Please note that all values here are machine-learned estimates of the indicated method's results, not actual calculations or measurements. Some random noise has been added.

Evaluating the pair binding strength (energy by which the neutral pair lies below its separate neutral constituents) for the nearest-neighbour pair of the Pt-on-Si substitution and a single F interstitial in SiGe (F-43m) with ML-estimated HSE06 gives 0.7 eV.
The ML-estimated HSE06 binding energy (cost of moving the two defects far apart, all species neutral) for the nearest-neighbour configuration of an extra F atom between lattice sites and Ni occupying one Si site in Si (Fd-3m) is 1.2 eV.
In this work, the sequential binding energy (energy with which the preformed neutral cluster holds one further neutral interstitial) for interstitial Ag held at a vacancy with four Be on neighbouring lattice sites in silicon at the ML-estimated HSE06 level is 2.8 eV.
For a system consisting of an interstitial F atom adjacent to a single Hf atom replacing Ge in SiGe, ordered as zinc blende (the real alloy is random), the ML-estimated HSE06 binding energy (drop in energy from two distant neutral defects to one neutral pair) is about 1.5 eV.
For the B interstitial in the first coordination shell of one Sn atom in place of a host Ge atom in SiGe (F-43m), we find the ML-estimated HSE06 pair stabilization energy (energy saved by combining two neutral defects into a neutral complex) to be 0.15 eV.
